Estimated by a model fitted to DFT

estimated r2SCAN+rVV10 run on SrRuO3(010)/PrOCl(001) interface (remark: this method failed a lab check: work of separation) finished: separation work = 0.9 J m-2